A fitted model's guesses for real and hypothetical materials:

crystal & symmetry & case & theory & remark & result \\
\hline
CdBeSe$_2$ & I$\bar{4}$2d & substitutional F on the Se site (F$_{Se}$) & an ML model of the study of a defect (r²SCAN, against HSE06's band edges, with one trapped carrier's self-interaction removed) & further charges may be stable & formation energy of the defect with the Fermi level at mid-gap, under growth conditions that favour it 1.67 eV \\
Cd$_2$SnTe$_3$ & R3m & Sn antisite on the Te site (Sn$_{Te}$), in the growth that favours it most & ML-r²SCAN+rVV10 with HSE06 band edges & further charges may be stable & formation energy with the Fermi level at midgap 1.53 eV \\
Mg$_2$ZnP$_2$ & P3m1 & substitutional Al on the Zn site (Al$_{Zn}$), in the growth that favours it most & ML-r²SCAN with HSE06 band edges & further charges may be stable & formation energy with the Fermi level at midgap 0.31 eV \\
Be$_3$O$_2$S & Cc & S antisite on the Be site (S$_{Be}$), in the growth that favours it most & ML-r²SCAN with HSE06 band edges & further charges may be stable & formation energy with the Fermi level at midgap 4.89 eV \\
CuScSe2 & C2/m & interstitial Se, in the growth that favours it most & ML-r²SCAN+rVV10 with HSE06 band edges & further charges may be stable & formation energy with the Fermi level at midgap 2.53 eV \\
BiS2 & C2/m & Fe on Bi's site & an ML model of the study of a defect (r²SCAN+rVV10, against HSE06's band edges) & further charges may be stable & formation energy of the defect with the Fermi level at mid-gap, under growth conditions that favour it 1.53 eV \\
Rb$_3$LiCr$_2$O$_8$ & P$\bar{3}$m1 & Cr vacancy (V$_{Cr}$), in the growth that favours it most & ML-r²SCAN with HSE06 band edges & further charges may be stable & formation energy with the Fermi level at midgap 3.35 eV \\
ZrO2 & P21/c & F on O's site, in the growth that favours it most & ML-r²SCAN with HSE06 band edges & further charges may be stable & formation energy with the Fermi level at midgap -1.68 eV \\
Ba$_4$Ti$_3$O$_{10}$ & Fmm2 & substitutional Mn on the Ti site (Mn$_{Ti}$), in the growth that favours it most & ML-r²SCAN with HSE06 band edges & further charges may be stable & formation energy with the Fermi level at midgap 0.17 eV \\
CsAlP$_2$Se$_6$S & C2 & Se vacancy (V$_{Se}$), in the growth that favours it most & ML-r²SCAN with HSE06 band edges & further charges may be stable & formation energy with the Fermi level at midgap 0.99 eV \\
Sr$_2$MgAs$_2$ & Cmc2$_1$ & substitutional Al on the Mg site (Al$_{Mg}$), in the growth that favours it most & ML-r²SCAN+rVV10 with HSE06 band edges & further charges may be stable & formation energy with the Fermi level at midgap 0.18 eV \\
InAlSb$_2$ & I$\bar{4}$2d & substitutional Si on the Al site (Si$_{Al}$), in the growth that favours it most & ML-r²SCAN+rVV10 with HSE06 band edges & further charges may be stable & formation energy with the Fermi level at midgap 0.77 eV \\
ScAl$_3$N$_4$ & Cm & Br in an interstitial position (Br$_{i}$) & an ML model of the study of a defect (r²SCAN, against HSE06's band edges, with one trapped carrier's self-interaction removed) & further charges may be stable & formation energy of the defect with the Fermi level at mid-gap, under growth conditions that favour it 7.39 eV \\
Al$_2$GeTe & I$\bar{4}$2d & substitutional N on the Te site (N$_{Te}$) & an ML model of the study of a defect (r²SCAN+rVV10, against HSE06's band edges) & further charges may be stable & formation energy of the defect with the Fermi level at mid-gap, under growth conditions that favour it 2.68 eV \\
zinc sulphide (ZnS) & P6$_3$mc & substitutional Al on the Zn site (Al$_{Zn}$), in the growth that favours it most & ML-r²SCAN with HSE06 band edges & further charges may be stable & formation energy with the Fermi level at midgap -0.32 eV \\
SrGa$_2$As$_2$ & P2/m & substitutional Te on the As site (Te$_{As}$), in the growth that favours it most & ML-r²SCAN with HSE06 band edges & further charges may be stable & formation energy with the Fermi level at midgap 1.58 eV \\
CdZn$_3$Se$_4$ & Pmn2$_1$ & Cd antisite on the Zn site (Cd$_{Zn}$), in the growth that favours it most & ML-r²SCAN+rVV10 with HSE06 band edges & further charges may be stable & formation energy with the Fermi level at midgap 0.06 eV \\
NaPrS$_2$ & R$\bar{3}$m & H in an interstitial position (H$_{i}$) & an ML model of the study of a defect (r²SCAN+rVV10, against HSE06's band edges) & further charges may be stable & formation energy of the defect with the Fermi level at mid-gap, under growth conditions that favour it 1.32 eV \\
Si$_5$Te$_6$CS$_2$ & Cmc2$_1$ & Te antisite on the Si site (Te$_{Si}$), in the growth that favours it most & ML-r²SCAN+rVV10 with HSE06 band edges & further charges may be stable & formation energy with the Fermi level at midgap 2.10 eV \\
SrBiO2Cl & Cmcm & Dy on Sr's site & an ML model of the study of a defect (r²SCAN, against HSE06's band edges) & further charges may be stable & formation energy of the defect with the Fermi level at mid-gap, under growth conditions that favour it 0.46 eV \\
Na2CdSnS4 & Pmn21 & S vacancy, in the growth that favours it most & ML-r²SCAN with HSE06 band edges & further charges may be stable & formation energy with the Fermi level at midgap 1.19 eV \\
Er$_2$MgSe$_4$ & Fd$\bar{3}$m & substitutional Pd on the Mg site (Pd$_{Mg}$), in the growth that favours it most & ML-r²SCAN+rVV10 with HSE06 band edges & further charges may be stable & formation energy with the Fermi level at midgap 1.00 eV \\
Al$_2$Ge$_2$O$_7$ & C2/c & substitutional Ga on the Ge site (Ga$_{Ge}$), in the growth that favours it most & ML-r²SCAN with HSE06 band edges & further charges may be stable & formation energy with the Fermi level at midgap 0.91 eV \\
KSi$_2$P$_3$ & C2/c & substitutional Zn on the Si site (Zn$_{Si}$) & an ML model of the study of a defect (r²SCAN, against HSE06's band edges) & further charges may be stable & formation energy of the defect with the Fermi level at mid-gap, under growth conditions that favour it 1.31 eV \\